Ba₂AgSb₄ in P4̄m2 by ML-r2SCAN+rVV10 => mean interband ε2 from 800 to 2500 nm 17.2
AgHf2 in I4/mmm by ML-r2SCAN meta-GGA => mean interband ε2 from 800 to 2500 nm 28.1
Pt₃In₅Sn in C2/c by ML-r2SCAN meta-GGA => mean interband ε2 from 800 to 2500 nm 33.6
AgBiSe3 in Cmcm by ML-r2SCAN+rVV10 => mean interband ε2 from 800 to 2500 nm 13.2